Within ML-DFT (r2SCAN), Si28.5Al7.6B4O30.5N29.3 glass (remark: a learned potential made the glass) is found to have a static dielectric constant of 6.65.
Within ML-r2SCAN+rVV10, a (100)-oriented surface of cubic VTa6B2I2 [Im-3] is found to have a γ_surf of 1.09 J/m2.
the interface of LaScO3 with Sr0.5Pb0.5TiO3, (001) orientation, at the in-plane lattice constant of GdScO3 was studied in an ML model of a dielectric-dependent hybrid with spin–orbit coupling (remark: this method failed a lab check), where its hole barrier from LaScO3 into Sr0.5Pb0.5TiO3 equals -0.95 eV.
Within ML-DFT (r2SCAN), a stack with a mixed oxide of niobium (50%) and tantalum (50%) between amorphous SiO2 and amorphous HfO2 (remark: a learned potential made the glass; this method failed a lab check; the HfO2 is largely crystalline) is found to have a Vt shift of -0.224 V.
monoclinic MgB16N16 [P2/m] was studied in ML-DFT (r2SCAN), where its modulus of rigidity equals 92 GPa.
the interface of In0.6875Al0.3125As0.6875Sb0.3125 with InAlAs (In fraction 0.3125), (110) orientation, at the in-plane lattice constant of GaSb was studied in ML-HSE06 with spin–orbit coupling (remark: this method failed a lab check), where its hole barrier from In0.6875Al0.3125As0.6875Sb0.3125 into In0.3125Al0.6875As equals 0.27 eV.
Hf5Si3/InGaAs2(001) was studied in ML-r2SCAN with HSE06 band edges (remark: this method failed a lab check), where its n-type Schottky barrier equals -0.05 eV.
Gd3Ti3C2S2F2 [P4bm] was studied in ML-DFT (r2SCAN), where its unscreened plasma frequency equals 2.40 eV.
monoclinic W3MnLi4O12 [P2] was studied in ML-r2SCAN+U (remark: without LO-TO splitting), where its top zone-centre optical mode equals 899 cm-1.
Pd(001) on Y2SiO5(001) (X2 oxyorthosilicate structure) was studied in ML-r2SCAN+rVV10 (remark: this method failed a lab check), where its separation work equals 1.18 J/m2.
germanium titanium tellurium calcium oxide glass (Ge0.55Ti0.21Te0.17Ca0.07O1.93) was studied in ML-r2SCAN+rVV10 (remark: a learned potential made the glass), where its modulus of elasticity in tension equals 60 GPa.
Within ML-r2SCAN+U+rVV10, triclinic Sn5Zr5N14 [P1] is found to have a predicted band gap of 1.07 eV.
Within ML-DFT (r2SCAN), hexagonal Ga2Zn3AlCe9S21 [P6_3] (remark: without LO-TO splitting) is found to have a top zone-centre optical mode of 442 cm-1.
tetragonal FeLiBr4 [I-4] was studied in ML-r2SCAN+U+rVV10 (remark: without LO-TO splitting), where its top zone-centre optical mode equals 349 cm-1.
Within ML-DFT (r2SCAN), crystalline V3Ni on amorphous Al2O3 (remark: a learned potential made the glass; this method failed a lab check) is found to have an effective work function of 4.03 eV.
Within ML-r2SCAN+rVV10 with HSE06 band edges, the ZrC(100)/monolayer HfS2 junction (remark: this method failed a lab check) is found to have an n-type Schottky barrier of 0.22 eV.
trigonal GeCd2Cl6 [P-31m] was studied in ML-DFT (r2SCAN), where its modulus of rigidity equals 9.2 GPa.
amorphous Si96Al4 oxide was studied in ML-DFT (r2SCAN) (remark: a learned potential made the glass), where its predicted band gap including tail states equals 5.23 eV.
the Cd(0001)/monolayer ZrNCl junction was studied in ML-r2SCAN+rVV10, where its unrelaxed separation energy per unit area equals 0.36 J/m2.
Ni(001) on an orthorhombic perovskite-type CaTiO3(100) substrate was studied in ML-r2SCAN+rVV10 with HSE06 band edges, where its n-type Schottky barrier equals 0.25 eV.
a film of Ca3PN(110) on LaAsTe(001) was studied in ML-r2SCAN+rVV10 with HSE06 band edges, where its hole barrier from Ca3PN into LaAsTe equals 0.18 eV.
Ge-Te-In glass (39 at.% Te and 13 at.% In, balance Ge) was studied in ML-r2SCAN+rVV10 (remark: a learned potential made the glass), where its ρ equals 5.64 g/cc.
Within ML-r2SCAN+rVV10 with HSE06 band edges, CoF2(101) with a MoN(11-20) overlayer (remark: this method failed a lab check) is found to have an n-type Schottky barrier of 2.42 eV.
Migration of the O vacancy in trigonal IrCo2O4 [P-3m1] (path: the easiest) was studied in ML-r2SCAN+U on a learned potential's paths, where its diffusion energy barrier equals 1.56 eV.